Calculated results with some random noise added

α-Al2O3, complex of the V_Al defect and one N atom in place of a host O atom at nearest-neighbour separation / approximate HSE06 (remark: N_O–v_Al can rearrange into a lower defect) / transition level above valence band (-1/-3) 2.88 eV
bixbyite In2O3, carbon at an oxygen site next to a hafnium atom occupying an indium site / approximate HSE06 (remark: the host may rearrange around C_O–Hf_In(+5); C_O–Hf_In(+5) may not be converged; C_O–Hf_In(+2) has rearranged away from the named sites) / +5/+2 ionization level above the VBM 1.7 eV
TiO2, interstitial Ge with charge +4, rutile / approximate HSE06 (remark: The test that the top is a first-order saddle didn't settle) / energy barrier for diffusion (excluding formation) (along [0 0 1]) 0.1 eV
cubic diamond (C), Si_C-C_i complex / approximate HSE06 / 0/-2 ionization level above the VBM 3.83 eV
crystalline InGaZnO4, with Ga and Zn ordered in rows, interstitial Ag atom with charge +1 / approximate r2SCAN / long-range migration barrier (along [0 1 0]) 0.25 eV
HfO2 in Pca21, nearest-neighbour pair of one Ta atom in place of a host Hf atom and a single H interstitial / approximate HSE06 (remark: some electrons of Ta_Hf–H_i(-6) may be the host's own; Ta_Hf–H_i(-6) may not be converged; some electrons of Ta_Hf(-5) may be the host's own; Ta_Hf(-5) may not be converged) / pair binding energy (Ta_Hf(-5) + H_i(-1) → Ta_Hf–H_i(-6)) 0.4 eV
wurtzite GaN in P63mc, F interstitial directly beside Al on the Ga sublattice / approximate HSE06 (remark: Al_Ga–F_i can rearrange into a lower defect; F_i can rearrange into a lower defect) / pair binding energy at total charge +1 0.29 eV
bulk hexagonal BN, B_N-Mg_B pair / approximate HSE06 (remark: B_N–Mg_B(-3) has rearranged away from the named sites; B_N–Mg_B(-3) may not be converged) / stabilization energy of the pair in B_N(-2) + Mg_B(-1) → B_N–Mg_B(-3) 0.59 eV
rock-salt MgO, first-neighbour pair formed by substitutional F on the O site and Al at a site normally held by Mg / approximate HSE06 / +2/0 level relative to the VBM 5.94 eV
HfZrO4 in Pc, Y in place of one Hf atom beside Ti substituting for Hf, an ordered alloy / approximate HSE06 / reaction energy gain for Ti_Hf(0) + Y_Hf(0) → Ti_Hf–Y_Hf(0) 0.09 eV
zinc-blende AlAs, nearest-neighbour configuration of Si at a site normally held by Al and one C atom in place of a host As atom / approximate HSE06 / charge-neutral pair binding energy 2.39 eV
α-quartz SiO2, first-neighbour pair formed by F substituting for O and the Mg_Si substitutional defect / approximate HSE06 (remark: the host may rearrange around F_O–Mg_Si(+1); the host may rearrange around Mg_Si(0)) / energy gain upon F_O(+1) + Mg_Si(0) → F_O–Mg_Si(+1) 1.72 eV
2H-MoS2 in P63/mmc, P at a S site paired with P substituting for S / approximate HSE06 (remark: P_S–P_S(-1) has its parts in two layers; P_S–P_S(-2) has its parts in two layers) / -1/-2 level, VBM-referenced 0.02 eV
monoclinic ZrO2, vacancy-assisted Ta on Zr sites (with V_Zr) with charge -3 / approximate r2SCAN / diffusion barrier (along [0 0 1]) 3.21 eV
Y2O3 in Ia-3, carbon migration by the vacancy mechanism, bixbyite, on O's site, paired with a vacancy of O, charge 0 / approximate r2SCAN / migration energy (in all three dimensions) 2.52 eV
bulk 2H-WS2, interstitial H / approximate HSE06 / ε(+1/0) measured down from the conduction band edge 0.26 eV
ZrSiO4, He(i) in charge state 0, zircon-type / approximate r2SCAN / diffusion barrier (along [0 0 1]) 0.48 eV
quartz-type GeO2, interstitial P atom carrying total charge -1 / approximate r2SCAN (remark: In r2SCAN a form with the displaced host atom further from the guest, or the host further rearranged, lies up to 0.3 eV below the lowest compact form) / diffusion barrier (in all three dimensions) 1.91 eV
zinc-blende ZnSe, nearest-neighbour pair of an extra H atom between lattice sites and Al at a site normally held by Zn / approximate HSE06 / neutral complex dissociation energy 2.07 eV
C-type Sc2O3, vacancy of O next to interstitial H / approximate HSE06 (remark: the atom fills the vacancy) / ε(+1/0) referenced to the valence band edge 4.9 eV
wurtzite ZnO, complex of Ga at a Zn site and substitutional In on the Zn sublattice / approximate HSE06 / binding energy when E_F lies at the valence band's top -0.63 eV
Co, W_Co–V_Co pair, hcp / approximate r2SCAN / rate-limiting migration barrier (in all three dimensions) 1.14 eV
diamond cubic Si in Fd-3m, Pt-on-Si substitution with a single Ge atom replacing Si as its nearest neighbour / approximate HSE06 / complex binding energy for total charge +2 0.49 eV
wurtzite AlN, first-neighbour pair formed by Ca at a site normally held by Al and Sc at a site normally held by Al / approximate HSE06 / binding energy of the pair in charge state 0 -0.55 eV